# Properties predicted by machine learning (not calculations)

When BaGe6Pt3W2 (space group P63/mmc, #194) is calculated with ML-HSE06+D3, the estimated band gap is 0.0 eV.

When Sm3OsO7 (space group Cmcm, #63) is calculated with ML-HSE06 (remark: 4f levels left out), the estimated band gap is 2.4 eV.

When Na2Sn2Se3 (space group Cm, #8) is calculated with ML-HSE06, the estimated band gap is 1.4 eV.

We ran ML-HSE06 on RaWTeO5F2 (space group P21/c) and found that its estimated band gap is 4.6 eV.

We ran ML-HSE06 on MnCd7As16 (space group I222, #23) and found that its estimated band gap is 1.0 eV.

When FePd27Pt7Rh3W (space group P-3m1, #164) is calculated with ML-HSE06, the estimated band gap is 0.0 eV.

When Fe3Sb(VO4)4 (space group Pm, #6) is calculated with ML-HSE06, the estimated band gap is 1.8 eV.

When Cs4SrU3O12 (space group Im-3m, #229) is calculated with ML-HSE06, the estimated band gap is 3.9 eV.

When Ga2Te5 (space group I4/m) is calculated with ML-HSE06, the estimated band gap is 1.6 eV.

When LiY7Os16O48 (space group P31m, #157) is calculated with ML-HSE06, the estimated band gap is 1.3 eV.

When HgMo2Se4 (space group P1, #1) is calculated with ML-HSEsol, the estimated band gap is 1.0 eV.

When Y2Sc2BiCO (space group Amm2, #38) is calculated with ML-HSE06, the estimated band gap is 0.0 eV.

We ran ML-HSE06 on AgMgZn2AlO5 (space group P21, #4) and found that its estimated band gap is 2.5 eV.

When AgMn3(BO3)4 (space group R32, #155) is calculated with ML-HSE06, the estimated band gap is 0.0 eV.

When KTaMoSe4 (space group Pmm2, #25) is calculated with ML-HSE06, the estimated band gap is 1.4 eV.

When Ag5CuF8 (space group R3m) is calculated with ML-HSE06, the estimated band gap is 0.2 eV.

When Zr2ZnPoGe2B2O12 (space group F222, #22) is calculated with ML-HSE06, the estimated band gap is 2.0 eV.

When Cs2AlTi2BO8 (space group I4mm, #107) is calculated with ML-HSE06, the estimated band gap is 4.9 eV.

We ran ML-HSE06 on BaLa4Mn5O15 (space group C2/m, #12) and found that its estimated band gap is 0.0 eV.

We ran ML-HSE06 on Sb2O3 (space group R-3m) and found that its estimated band gap is 2.8 eV.

When Tl2WBr2Cl4 (space group P21, #4) is calculated with ML-HSE06, the estimated band gap is 1.2 eV.

When PaTa2Fe3C6 (space group Cmm2, #35) is calculated with ML-HSE06, the estimated band gap is 0.0 eV.

We ran ML-HSE06 on Rb3MgIn4 (space group Cmcm, #63) and found that its estimated band gap is 0.0 eV.

When Li3ScS3 (space group R-3) is calculated with ML-HSE06, the estimated band gap is 3.5 eV.

When C22H15ClN2 (space group P-1, #2) is calculated with ML-HSE06, the estimated band gap is 2.9 eV.

We ran ML-HSE06 on Cs2Rb4Mg8ZnP8 (space group R-3m, #166) and found that its estimated band gap is 1.9 eV.

We ran ML-GW (G0W0 from r2SCAN) on CdB2O3F2 (space group P31m, #157) and found that its estimated band gap is 7.8 eV.

When Cs2Rb4Na2Sr7Br22 (space group I4/mmm, #139) is calculated with ML-HSE06, the estimated band gap is 5.3 eV.

We ran ML-GW (G0W0 from r2SCAN) on ZnAl3P3S (space group Pmn21) and found that its estimated band gap is 3.1 eV.

We ran ML-HSE06 on Hf(SO4)2 (space group C2/m, #12) and found that its estimated band gap is 6.2 eV.

When InGaCuB12Sb (space group R3m, #160) is calculated with ML-HSE06, the estimated band gap is 1.0 eV.

We ran ML-HSE06 on Sr3VO5 (space group P4/nmm, #129) and found that its estimated band gap is 2.6 eV.